Surrogate-model predictions

4H-SiC [P63mc], B on C's site next to Y on Si's site / ML-HSE06 (remark: shallow levels aren't counted) / (0/2+) CTL above the VBM 0.2 eV
wurtzite AlN, migration of the Cl$_{\mathrm{N}}$–V$_{\mathrm{N}}$ pair, +3 charge state / estimated r2SCAN / migration barrier 4.5 eV
monoclinic HfO2 [P21/c], interstitial Cu next to interstitial K / ML-predicted HSE06 / binding energy of the complex (positive = bound) for (Cu$_{\mathrm{i}}$–K$_{\mathrm{i}}$) (q = +2) formed from Cu$_{\mathrm{i}}$ (q = +1) + K$_{\mathrm{i}}$ (q = +1) -0.02 eV
diamond cubic Si [Fd-3m], interstitial Co next to interstitial N / ML-predicted HSE06 (remark: shallow levels aren't counted) / (0/1+) CTL above the VBM 0.19 eV
garnet Al$_5$Y$_3$O$_{12}$, interstitial Sn (Sn$_{\mathrm{i}}$) diffusion, neutral / ML-HSE06 / migration barrier 0.7 eV
HfZrO4 [Pc], W on Hf's site next to a vacancy of Hf, an ordered alloy / ML-HSE06 / binding energy of the complex (positive = bound) for neutral defects 4.08 eV
antiferrodistortive TiSrO$_3$, Ag incorporated on the Sr sublattice adjacent to a native Ti interstitial / estimated HSE06 (remark: shallow levels aren't counted) / (3+/4+) CTL below the CBM 3.08 eV
WC-type TaN, migration of the Sr$_{\mathrm{N}}$–V$_{\mathrm{N}}$ pair / ML-predicted r2SCAN / migration barrier 4.83 eV
α-Al$_2$O$_3$, Mg incorporated on the Al sublattice adjacent to Sn incorporated on the Al sublattice / estimated HSE06 / binding energy of the complex (positive = bound) for neutral defects 5.82 eV
2H-MoS2 [P63/mmc], interstitial Co next to interstitial H / ML-HSE06 (remark: shallow levels aren't counted) / (0/2+) CTL above the VBM 0.43 eV
cubic BN, Al incorporated on the B sublattice adjacent to S incorporated on the N sublattice / ML-HSE06 / binding energy of the complex (positive = bound) for (Al$_{\mathrm{B}}$–S$_{\mathrm{N}}$) (q = +1) formed from Al$_{\mathrm{B}}$ (q = 0) + S$_{\mathrm{N}}$ (q = +1) -0.63 eV
zinc-blende CdTe, interstitial Br (Br$_{\mathrm{i}}$) diffusion, -1 charge state / ML-HSE06 / migration barrier 0.82 eV
hafnon (HfSiO$_4$), W incorporated on the Si sublattice adjacent to Be in an interstitial position / surrogate HSE06 (remark: shallow levels aren't counted) / (2-/1-) CTL above the VBM 6.02 eV
rutile GeO$_2$, interstitial Mo (Mo$_{\mathrm{i}}$) diffusion, +2 charge state / ML-estimated r2SCAN / migration barrier 1.77 eV
GaAs [F-43m], F migration by the interstitial mechanism, zinc-blende, charge +1 / ML-estimated r2SCAN / migration barrier 1.28 eV
monoclinic ZrO$_2$, migration of the As$_{\mathrm{O}}$–V$_{\mathrm{O}}$ pair, -1 charge state / ML-estimated r2SCAN / migration barrier 2.9 eV
YF3 [Pnma], Br migration by the interstitial mechanism, orthorhombic, charge -1 / ML-estimated r2SCAN / migration barrier 0.86 eV
β-Si3N4 [P63/m], C on N's site next to K on Si's site / ML-estimated HSE06 (remark: shallow levels aren't counted) / (1+/2+) CTL above the VBM 0.57 eV
wurtzite GaN [P63mc], Be on Ga's site next to interstitial Cl / surrogate HSE06 / binding energy of the complex (positive = bound) for (Be$_{\mathrm{Ga}}$–Cl$_{\mathrm{i}}$) (q = +1) formed from Be$_{\mathrm{Ga}}$ (q = 0) + Cl$_{\mathrm{i}}$ (q = +1) 1.46 eV
cuprite Cu$_2$O, interstitial Br (Br$_{\mathrm{i}}$) diffusion, +1 charge state / estimated r2SCAN / migration barrier 0.37 eV
cubic Sc2O3 [Ia-3], Nb on Sc's site next to Ti on Sc's site / ML-predicted HSE06 / binding energy of the complex (positive = bound) for (Nb$_{\mathrm{Sc}}$–Ti$_{\mathrm{Sc}}$) (q = +3) formed from Nb$_{\mathrm{Sc}}$ (q = +2) + Ti$_{\mathrm{Sc}}$ (q = +1) -0.29 eV
fluorite CaF$_2$, H in an interstitial position adjacent to N in an interstitial position / ML-estimated HSE06 (remark: shallow levels aren't counted) / (2-/0) CTL above the VBM 7.25 eV
zinc-blende Si$_{0.5}$Ge$_{0.5}$, Ga incorporated on the Si sublattice adjacent to C in an interstitial position, an ordered alloy / estimated HSE06 (remark: shallow levels aren't counted) / (0/1+) CTL above the VBM 0 eV
α-quartz SiO$_2$, P incorporated on the Si sublattice adjacent to Sc incorporated on the Si sublattice / ML-estimated HSE06 (remark: shallow levels aren't counted) / (0/1+) CTL above the VBM 0.57 eV